Calculated results with some random noise added

Crystal; Case; Theory; Barrier to long-range migration in three dimensions [eV]
corundum Al2O3; C–vacancy pair moving on the O sublattice, neutral; approximate HSE06; 3.24